# Surrogate-model predictions for known or invented materials (not simulated directly)

Calculations on YPtZn2Ni (space group P4/mmm) with ML-r²SCAN yield a spectral reflectance R(λ) at 450 nm of 52.0 %.

With ML-r2SCAN+rVV10, we obtain for MnInBiTe4 (space group I-4) a normalized volume derivative of the magnetic moment, (V/M)(dM/dV) of 0.09.

With ML-r²SCAN, we obtain for W3Ni4Pt2 (space group P21/m) an interband part of Im ε(ω) at a photon energy of 1.5 eV of 36.3.

With ML-r²SCAN, we obtain for IrPtInSb (space group Pmn21) a ρ0 × λ of 20.0 ×10⁻¹⁶ Ω m².

Calculations on Cd3BeSe4 (space group P-43m) with ML-r2SCANh, of the electrons alone, at long wavelengths yield a birefringence of 0.005.

With ML-r²SCAN, we obtain for Ca3YO3Cl3 (space group Cm) (at a temperature of 300 K) a κL along c of 1.25 W m⁻¹ K⁻¹.

Calculations on Pm-3m Ti3AlN(100) on Fm-3m Ar(100) with ML-r2SCAN+rVV10 yield a shortest distance across the interface of 3.28 Å.

With ML-r²SCAN, we obtain for LuNiF3 (space group Pnma) an estimated smallest direct gap of 1.16 eV.